formula  symmetry  system  method  lattice contribution to the thermal conductivity [W m⁻¹ K⁻¹]
ordered Ba₀.₇₅Ca₀.₂₅Sn₁.₅Ge₀.₅As₂  P4₂mc, No. 105  at 300 K  ML-r2SCAN+rVV10  0.68
CsDyCdS3  Cmcm  at 300 K  ML-r2SCAN+rVV10  1.81
Na2SiS3  Cmc21  at 300 K  ML-DFT-r2SCAN  1.43
SnS₂F₁₂  Pnnm, No. 58  at 300 K  ML-r2SCAN+rVV10  0.66
Rb₂LiLuBr₆  R3̄m, No. 166  at 300 K  ML-DFT-r2SCAN  0.40
MgBeH4  Cmcm  at 300 K  ML-DFT-r2SCAN  7.8
Mg₂SiO₄  Pbam, No. 55  at 300 K  ML-DFT-r2SCAN  17.8
AsO₂Te  P1̄, No. 2  at 300 K  ML-r2SCAN+U  1.52
Gd₂SiO₅  P2₁/c, No. 14  at 300 K  ML-DFT-r2SCAN  2.13
YMgW₂S₈  P2/c, No. 13  at 300 K  ML-DFT-r2SCAN  1.76
CaLaHfAl2Si3O12(OH)  P21/m  at 300 K  ML-DFT-r2SCAN  3.24
Sr₂Zn₂O₂TeS  P3m1, No. 156  at 300 K  ML-DFT-r2SCAN  3.9